Machine-learning estimates, not calculations

1. 4H-silicon carbide, complex formed by Pt replacing C and O replacing C: ML-hybrid DFT (HSE06) (remark: shallow levels aren't counted) (+/0) thermodynamic transition level above the valence band edge 1.79 eV
2. monoclinic hafnium oxide, complex formed by Y replacing Hf and Na replacing Hf: estimated hybrid DFT (HSE06) (remark: shallow levels aren't counted) (2-/4-) thermodynamic transition level above the valence band edge 2.02 eV